Surrogate-model predictions

According to surrogate r2SCAN+rVV10, InSb (100) covered by Ca$_3$PN (100) has a work of separation of 1.17 J m⁻².
According to surrogate r2SCAN+rVV10, YOF (01$\bar{1}$2) covered by α-W (111) (remark: this method failed a lab check: work of separation) has a work of separation of 1.37 J m⁻².
According to surrogate r2SCAN+rVV10, MgMoN$_2$ (10$\bar{1}$0) covered by Na (110) (remark: this method failed a lab check: work of separation) has a work of separation of 0.94 J m⁻².
At the surrogate r2SCAN+rVV10 level, Bi$_3$Se$_4$ (0001) covered by Hf (0001) shows a work of separation of 3.31 J m⁻².
At the surrogate r2SCAN+rVV10 level, TiN (100) covered by ZrNi$_3$ (10$\bar{1}$0) shows a work of separation of 2.6 J m⁻².
According to surrogate r2SCAN+rVV10, Bi$_2$Te$_3$ (0001) covered by ZrB$_2$ (10$\bar{1}$1) (remark: this method failed a lab check: work of separation) has a work of separation of 1.03 J m⁻².
According to surrogate r2SCAN+rVV10, AlInAs$_2$ (001) [zincblende (100)] covered by Pt (100) (remark: this method failed a lab check: work of separation) has a work of separation of 2.45 J m⁻².
According to surrogate r2SCAN+rVV10, NaCl (110) covered by cubic NbN (100) (remark: this method failed a lab check: work of separation) has a work of separation of 0.44 J m⁻².
At the surrogate r2SCAN+rVV10 level, InAs (110) covered by ScTaO$_4$ (110) shows a work of separation of 0.5 J m⁻².
According to surrogate r2SCAN+rVV10, CoPt (001) covered by YbHg (100) has a work of separation of 3.19 J m⁻².
At the surrogate r2SCAN+rVV10 level, I4/mmm ZrAl3(001) on Fm-3m TaC(100) shows a work of separation of 2.07 J m⁻².
At the surrogate r2SCAN+rVV10 level, Zn$_2$V$_2$O$_7$ (021) covered by CoSi$_2$ (110) (remark: this method failed a lab check: work of separation) shows a work of separation of 1.31 J m⁻².
According to surrogate r2SCAN+rVV10, MgAl$_2$O$_4$ (111) covered by TaO$_2$ (100) (remark: this method failed a lab check: work of separation) has a work of separation of 1.33 J m⁻².
At the surrogate r2SCAN+rVV10 level, ScNi$_2$ (100) covered by TiC (100) shows a work of separation of 3.1 J m⁻².
At the surrogate r2SCAN+rVV10 level, Cs$_2$GeF$_6$ (111) covered by Sb$_2$Te (0001) (remark: this method failed a lab check: work of separation) shows a work of separation of 0.16 J m⁻².
At the surrogate r2SCAN+rVV10 level, ScGe (010) covered by Zr$_2$Si (101) shows a work of separation of 2.19 J m⁻².